# A fitted model's guesses for materials that may not exist (not calculations)

Q: What does ML-r²SCAN with HSE06 band edges give for vanadium at the tin position in rhombohedral MgSnO₃ (space group R3c, no. 161) (in the growth that favours it most) (remark: further charges may be stable)?
A: The formation energy for E_F in the middle of the band gap is -0.02 eV.

Q: What does ML-r²SCAN+rVV10 with HSE06 band edges give for Br on Se's site in NaSmSe2 (space group R-3m) (in the growth that favours it most) (remark: further charges may be stable)?
A: The formation energy for E_F in the middle of the band gap is -0.55 eV.

Task: estimate the ML-r²SCAN+rVV10 with HSE06 band edges result for lithium at the magnesium position (Li_Mg) in rhombohedral MgPo(BO₃)₂ (space group R3̄, no. 148) (in the growth that favours it most) (remark: further charges may be stable).
Answer: formation energy for E_F in the middle of the band gap -0.29 eV

Q: What does an ML model of the study of a defect (r²SCAN, against HSE06's band edges) give for phosphorus at the silicon position (P_Si) in tetragonal CaSiN₂ (space group I4̄2d, no. 122) (remark: further charges may be stable)?
A: The ΔH_f of the defect at E_F = E_VBM + E_g/2 in its most favorable growth limit is 0.42 eV.

Task: estimate the ML model of the study of a defect (r²SCAN+rVV10, against HSE06's band edges) result for Na-site Ho in Na8LiInCu2Te4 (space group P-1, #2) (remark: further charges may be stable).
Answer: ΔH_f of the defect at E_F = E_VBM + E_g/2 in its most favorable growth limit 2.02 eV

Task: estimate the ML-r²SCAN with HSE06 band edges result for As on Te's site in CdGa4As4Te (space group R3m) (in the growth that favours it most) (remark: further charges may be stable).
Answer: formation energy for E_F in the middle of the band gap 0.14 eV

Task: estimate the ML model of the study of a defect (r²SCAN+rVV10, against HSE06's band edges) result for fluorine at the selenium position (F_Se) in cubic Cd₇ZnSe₈ (space group F4̄3m, no. 216) (remark: further charges may be stable).
Answer: ΔH_f of the defect at E_F = E_VBM + E_g/2 in its most favorable growth limit 0.68 eV

Q: What does an ML model of the study of a defect (r²SCAN, against HSE06's band edges) give for a hydrogen interstitial (Hᵢ) in cubic Hf₃SiO₈ (space group P4̄3m, no. 215) (remark: further charges may be stable)?
A: The ΔH_f of the defect at E_F = E_VBM + E_g/2 in its most favorable growth limit is 1.40 eV.

Q: What does ML-r²SCAN+rVV10 with HSE06 band edges give for Ge on P's site in Sr5Al2P6 (space group Pbam) (in the growth that favours it most) (remark: further charges may be stable)?
A: The formation energy for E_F in the middle of the band gap is 0.93 eV.

Task: estimate the ML-r²SCAN with HSE06 band edges result for In on Cd's site in CdGa4As4Se (space group R3m) (in the growth that favours it most) (remark: further charges may be stable).
Answer: formation energy for E_F in the middle of the band gap -0.04 eV

Q: What does ML-r²SCAN+rVV10 with HSE06 band edges give for Se vacancy in Ag2Ga2Te3Se (space group C2) (in the growth that favours it most) (remark: further charges may be stable)?
A: The formation energy for E_F in the middle of the band gap is 1.72 eV.

Q: What does an ML model of the study of a defect (r²SCAN+rVV10, against HSE06's band edges) give for selenium on the tellurium site (Se_Te) in trigonal Bi₂Te₂Se₅ (space group P3̄m1, no. 164) (remark: further charges may be stable)?
A: The ΔH_f of the defect at E_F = E_VBM + E_g/2 in its most favorable growth limit is 0.03 eV.

Q: What does an ML model of the study of a defect (r²SCAN, against HSE06's band edges, with one trapped carrier's self-interaction removed) give for boron at the nitrogen position (B_N) in B1 AlN (remark: further charges may be stable)?
A: The ΔH_f of the defect at E_F = E_VBM + E_g/2 in its most favorable growth limit is 3.98 eV.

Q: What does ML-r²SCAN with HSE06 band edges give for interstitial O in Zn3(PO4)2 (space group P21/c) (in the growth that favours it most) (remark: further charges may be stable)?
A: The formation energy for E_F in the middle of the band gap is 2.95 eV.

Task: estimate the ML-r²SCAN with HSE06 band edges result for carbon at the phosphorus position (C_P) in trigonal Mg₂ZnP₂ (space group P3m1, no. 156) (in the growth that favours it most) (remark: further charges may be stable).
Answer: formation energy for E_F in the middle of the band gap 1.91 eV

Task: estimate the ML-r²SCAN+rVV10 with HSE06 band edges result for silicon at the gallium position (Si_Ga) in monoclinic Cu₂AlGaTe₂Se₂ (space group C2, no. 5) (in the growth that favours it most) (remark: further charges may be stable).
Answer: formation energy for E_F in the middle of the band gap 0.88 eV